Estimates for ideal, clean interfaces

film of BeS(110) (F-43m) on KH(110) (Fm-3m) by ML-estimated r²SCAN+rVV10 => work of separation (WoS) 0.36 J/m²
Immm V3B4(001) on P63/mmc Ti3SiC2(0001) by ML-estimated r²SCAN+rVV10 => work of separation (WoS) 4.79 J/m²
film of Ag₂F(01-11) (P-3m1) on RuAl₂(101) (Fddd) by ML-estimated r²SCAN+rVV10 (remark: this method failed a lab check: work of separation) => work of separation (WoS) 2.32 J/m²
Cmcm ZrSi2(021) on P4/mmm FeNi(100) by ML-estimated r²SCAN+rVV10 => work of separation (WoS) 3.87 J/m²
film of Ta₅Si₃(110) (I4/mcm) on Th(100) (Fm-3m) by ML-estimated r²SCAN+rVV10 => work of separation (WoS) 3.16 J/m²
film of BN(110) (F-43m) on In₄Te₃(010) (Pnnm) by ML-estimated r²SCAN+rVV10 => work of separation (WoS) 0.29 J/m²
Ti(0001)/YAlO₃(010) interface by ML-estimated r²SCAN+rVV10 (remark: this method failed a lab check: a work of adhesion's change between two substrates) => interfacial cleavage energy 3.45 J/m²
film of Ba₂NF(10-14) (R-3m) on SrMg₂Sb₂(0001) (P-3m1) by ML-estimated r²SCAN+rVV10 => work of separation (WoS) 1.02 J/m²
film of Y₃Ge₅(001) (Fdd2) on YbIn(100) (Pm-3m) by ML-estimated r²SCAN+rVV10 => work of separation (WoS) 1.99 J/m²
film of LaNi₂(111) (Fd-3m) on BaMg₂P₂(0001) (P-3m1) by ML-estimated r²SCAN+rVV10 (remark: this method failed a lab check: work of separation) => work of separation (WoS) 1.27 J/m²
film of TaO₂(100) (P4₂/mnm) on AlF₃(01-12) (R-3c) by ML-estimated r²SCAN+rVV10 (remark: this method failed a lab check: work of separation) => work of separation (WoS) 1.6 J/m²
film of Ta₂C(01-11) (P-3m1) on Mo₅Ge₃(110) (I4/mcm) by ML-estimated r²SCAN+rVV10 => work of separation (WoS) 3.82 J/m²
P-3m1 TiSe2(0001) on P42/mnm IrO2(110) by ML-estimated r²SCAN+rVV10 => work of separation (WoS) 0.89 J/m²
P-62m Pd2Si(11-21) on R-3m KLaTe2(01-12) by ML-estimated r²SCAN+rVV10 (remark: this method failed a lab check: work of separation) => work of separation (WoS) 0.93 J/m²
Ga(010)/W-terminated WC(0001) interface by ML-estimated r²SCAN+rVV10 (remark: this method has passed no lab check, and failed one on pairs that react) => interfacial cleavage energy 3.57 J/m²
film of YSi₂(11-20) (P6/mmm) on BAs(111)A (F-43m) by ML-estimated r²SCAN+rVV10 (remark: this method failed a lab check: work of separation) => work of separation (WoS) 1.48 J/m²